BeGa2O4 in Imma was studied in ML-HSE06 hybrid DFT, where its optical dielectric constant equals 3.52. Ca0.5Pb0.5SnO3/CaSnO3 on AgNbO3(001) was studied in an ML model of a dielectric-dependent hybrid + SOC (remark: this method failed a lab check), where its valence band offset (Ca0.5Pb0.5SnO3 relative to CaSnO3) equals 1.58 eV. RbLiSiO3 in C2/m was studied in ML-r2SCAN+rVV10, where its modulus of rigidity (G) equals 26.8 GPa. Within ML-r2SCAN meta-GGA, Cr3N2(100) surface in Cmcm is found to have a surface energy per unit area of 1.86 J m-2. Cu3Au(111) on VN(001) was studied in ML-r2SCAN+rVV10 (remark: this method failed a lab check), where its work of separation (WoS) equals 1.69 J m-2. the Ru2Si–Ga2AsP(110) interface was studied in ML-r2SCAN meta-GGA, where its specific interfacial energy equals 0.81 J m-2. Within ML-r2SCAN+rVV10, bilayer GeMn2Se4 (remark: this method failed a lab check) is found to have an interlayer separation energy of 0.328 J m-2. Within ML-r2SCAN+rVV10, NiAl(110) on SrVO3(110) (remark: this method failed a lab check) is found to have a work of separation (WoS) of 1.22 J m-2. Rb migration by the interstitial mechanism in Rb4Hf2B7N7F12 in P3 (charge: 2, path: the easiest) was studied in ML-HSE06 on a learned potential's paths, where its migration energy equals 0.89 eV. Within ML-r2SCAN+rVV10, AlAs(110) (F-43m) on SiSe2(110) (Ibam) (remark: this method failed a lab check) is found to have a work of interfacial separation of 0.16 J m-2. Within ML-HSE06 + SOC, In0.9375Al0.0625P/In0.8125Al0.1875As on InP(110) (remark: this method failed a lab check) is found to have a conduction band offset (In0.8125Al0.1875As relative to In0.9375Al0.0625P) of -0.20 eV. the Hg0.0625Zn0.9375Te–In0.5625Al0.4375As heterointerface on GaSb(001) was studied in ML-HSE06 + SOC (remark: this method failed a lab check), where its conduction band offset (In0.5625Al0.4375As relative to Hg0.0625Zn0.9375Te) equals -0.89 eV.